{"formula": "Cr (110)/MgF2 (110) interface", "xc": "ML-r²SCAN+rVV10 with HSE06 band edges", "electron barrier [eV]": 2.8}
{"formula": "Ba3Sr3TcRuO12", "sg": "No. 8", "xc": "ML-r2SCAN", "remark": "without LO-TO splitting", "highest zone-center phonon frequency [cm-1]": 788}
{"formula": "Na3AgGeNb2TeO12", "sg": "No. 5", "xc": "ML-HSE06", "estimated band gap [eV]": 3.4}
{"formula": "a-ZrO2–crystalline Al3Ru interface, with 4.5 interfacial O atoms per nm²", "xc": "ML-r2SCAN", "remark": "a learned potential made the glass; this method failed a lab check", "effective work function [eV]": 3.6}
{"formula": "Si23.5La7.5Nb3.1O65.9 glass", "xc": "ML-r2SCAN", "remark": "a learned potential made the glass", "static dielectric constant": 8}
{"formula": "FrMnHP3O10", "sg": "No. 5", "xc": "ML-HSE06", "estimated band gap [eV]": 2.9}
{"formula": "CsFeGaCl6", "sg": "No. 5", "xc": "ML-r²SCAN+U+rVV10", "hole mass [m_e]": 25}
{"formula": "InSe", "sg": "No. 216", "case": "Va_Se", "xc": "ML-DD-RSH-CAM", "remark": "further charges may be stable", "transition level above valence band (0/-1) [eV]": 1.4}
{"formula": "Sr2Bi2O2S3", "sg": "C2/m", "xc": "ML-HSE06", "estimated band gap [eV]": 2.2}
{"formula": "In4Sn3O12", "sg": "No. 2", "case": "Si_i", "xc": "an ML model of the study of a defect (r²SCAN, against HSE06's band edges)", "remark": "further charges may be stable", "defect's formation energy in mid-gap, under the growth that favours it [eV]": -2.1}
{"formula": "Ba8SrB6N12", "sg": "No. 221", "xc": "ML-HSE06", "electronic permittivity": 4.0}
{"formula": "P in Ru at 750 K", "xc": "ML-r2SCAN", "free energy of segregation to grain boundaries [eV]": -1.4}
{"formula": "MgCdTeSe", "sg": "No. 160", "case": "N_Se", "xc": "ML-r²SCAN+rVV10 with HSE06 band edges", "remark": "further charges may be stable", "transition level above valence band (0/-1) [eV]": 0.1}
{"formula": "Al3N", "sg": "No. 166", "xc": "ML-r2SCAN", "bulk modulus [GPa]": 128}
{"formula": "Au (111)/WO3 (001) interface", "xc": "ML-r²SCAN+rVV10 with HSE06 band edges", "electron barrier [eV]": 0.4}
{"formula": "CoPt (001)/LiOH (001) stack", "xc": "ML-r²SCAN+rVV10", "remark": "this method failed a lab check", "work of separation [J/m²]": 0.4}